At the ML-hybrid DFT (HSE06) level, GdRbSe6Ti2 in Pmn2_1, No. 31 shows an estimated band gap of 0.75 eV.
At the ML-hybrid DFT (HSE06) level, LaNd2Gd9S18 in P21/m (remark: 4f levels left out) shows an estimated band gap of 1.80 eV.